Estimates, from a fitted model

Columns: ML-estimated bandgap [electron volts]; ML-estimated volume per atom [Å³ per atom]; ML-estimated relative permittivity
CsCeTe2 (space group R-3m) is 2.17 42.3 10
ScO₀.₈Te₀.₂I is 2.07 24.7 13
RbNaI₂ is 5.44 41.8 6.0
Li₂ZnSnTe₄ is 1.08 30.4 10
P₂Au is 1.04 18.55 16
V₂O₂.₈₅Sb₀.₁₅ is 0.33 10.48 19
Sn₀.₂₁Pb₀.₇₉Se is 0.05 28.5 280
MnNa₀.₉₇Ag₀.₀₃O₄ is 1.64 14.25 8
Cs₂Cu₂Ge₄H₄O₁₃ is 3.19 14.27 6.7
Sr₂Ca₂B₄O₁₀ is 6.26 12.21 9
BaAlCuS₃ is 2.94 22.1 10
LiFeTa₂S₇ is 0.80 19.37 23
AuTaO₄ is 2.36 12.77 13
AsO₂F is 4.76 12.63 7.3
MgGeAs₂ is 1.49 24.3 12
Ni₀.₉Fe₀.₁O is 3.72 9.26 13
Cd₀.₉₃Bi₀.₀₇O is 2.58 13.55 21
Sr₃Te₃PdS is 0.97 30.3 15
Fe₀.₇₅Ni₀.₂₅F₂ is 5.11 11.81 6.2
Ga₂Se₂.₀₄Te₀.₉₆ is 2.01 28.1 9
Rb₂GeCu₂Se₄ is 1.89 26.4 9
BiSbLaO₄F is 2.47 15.75 34
Eu₀.₉₄Zn₀.₀₆Te is 2.02 35.1 12
BiOBr₀.₃₉I₀.₆₁ is 1.83 22.9 39
In₂O₆Sn₂Zn (space group Cc) is 2.49 15.01 17
CsFe2As3 is 0.23 24.1 15
NaPrGeS₄ is 3.09 24.0 12
Eu9B2C4Cl8 (space group Cmcm) is 1.03 22.8 11
K₂CoS₁.₉₆Se₀.₀₄ (space group Ibam) is 2.15 26.1 7.6
LiBiSeO is 1.03 18.09 90
Ca₂Ti₀.₈₅VSn₀.₁₅O₆ is 1.16 11.06 120
Mg₃Ga₂Pd₀.₃Ge₂.₇O₁₂ is 3.81 10.51 11